{"formula": "monoclinic FO5V3", "sg": "P2_1", "xc": "ML-r2SCAN+U", "ħω_p [eV]": 0.43}